Rough figures, taken from calculations and perturbed at random

When the Si_Hf-O_i complex in monoclinic HfO2 is calculated with approximate HSE06, the pair binding energy (Si_Hf(0) + O_i(+2) → Si_Hf–O_i(+2)) is 0.71 eV.